Machine-learning estimates for real and hypothetical materials (not simulated directly)

With ML-HSE06 hybrid DFT, we obtain for Mg<sub>5</sub>Ni<sub>4</sub>V<sub>6</sub>S<sub>24</sub> in I4<sub>1</sub>22, #98 a maximum local magnetic moment of 1.51 Bohr magnetons.
Calculations on amorphous Hf87Ti10La3 oxide with ML-r²SCAN+rVV10 (remark: a learned potential made the glass) yield a mean number of nearest neighbours around a cation of 6.39.
Calculations on cubic ZrO<sub>2</sub>(110) on a HfSiO<sub>4</sub>(100) substrate with ML-r²SCAN+rVV10 with HSE06 band edges yield a band offset CBM(ZrO<sub>2</sub>) − CBM(HfSiO<sub>4</sub>) of -1.35 eV.
With ML-r²SCAN with HSE06 band edges, we obtain for substitutional Y on the Cd site in Cd<sub>3</sub>Se<sub>2</sub>S in Cc, #9 (remark: further charges may be stable) a trap depth E<sub>c</sub> − E<sub>t</sub> (+1/0) of 0.00 eV.
With ML-r2SCAN meta-GGA, we obtain for Cd5Pd5Se2 in Ima2 a Θ<sub>D</sub> of 199 K.
With ML-r²SCAN with HSE06 band edges, we obtain for the interface between Y<sub>3</sub>Au<sub>2</sub> and GaN(10-10) (remark: this method failed a lab check) a Schottky barrier Φ<sub>p</sub> of 2.31 eV.
With ML-r2SCAN meta-GGA, we obtain for Be5CoSi2 in I4/mcm a Θ<sub>D</sub> of 772 K.
Calculations on RaLaMgRuO6 in I-4 with ML-r2SCAN meta-GGA yield an in-plane (ab) hole effective mass of 3.8 m_e.
With ML-r²SCAN+rVV10 with HSE06 band edges, we obtain for substitutional I on the Te site in magnesium telluride (MgTe) in F-43m, #216 (in the growth regime where the defect forms most readily) (remark: further charges may be stable) a formation energy in the +1 charge state with the Fermi level at the valence band maximum of -1.59 eV.
Calculations on AgRuPtGe2 in I-4m2 with ML-r2SCAN meta-GGA yield an interband part of Im ε(ω) at a photon energy of 1 eV of 21.0.
Calculations on Na<sub>2</sub>ZnNiF<sub>6</sub> in P2<sub>1</sub>/c, #14 with ML-r²SCAN+U yield a largest sphere-integrated spin magnetic moment of 1.77 Bohr magnetons.
With ML-r2SCAN meta-GGA, we obtain for CoInSe<sub>4</sub> in P2<sub>1</sub>/c, #14 an rms electron group velocity at E<sub>F</sub> of 2.59 ×10⁵ m/s.